Output of a DFT surrogate for materials that may not exist.

## Ge2TeCl3 (P-6)
ML-r2SCAN+rVV10 results
energy of formation including the spin-orbit interaction: -0.7 eV/atom

## Ag3P (silver(I) phosphide) (Pmmn)
ML-DFT (r2SCAN) results
energy of formation including the spin-orbit interaction: 0.1 eV/atom

## Al2InCa2 (C2/m)
ML-DFT (r2SCAN) results
energy of formation including the spin-orbit interaction: -0.4 eV/atom

## Rb2UPuS4 (P2/m)
ML-r2SCAN+rVV10 results
energy of formation including the spin-orbit interaction: -1.8 eV/atom

## ZnCu2GeTe2Se2 (Fmm2)
ML-r2SCAN+rVV10 results
energy of formation including the spin-orbit interaction: -0.3 eV/atom

## Cl2F13 (P-1)
ML-r2SCAN+rVV10 results
energy of formation including the spin-orbit interaction: -0.7 eV/atom

## Ca7La8ScSn8Au8 (P-1)
ML-DFT (r2SCAN) results
energy of formation including the spin-orbit interaction: -0.9 eV/atom

## Pt6Zn3Ti3Mg3La8 (Cmmm)
ML-DFT (r2SCAN) results
energy of formation including the spin-orbit interaction: -0.7 eV/atom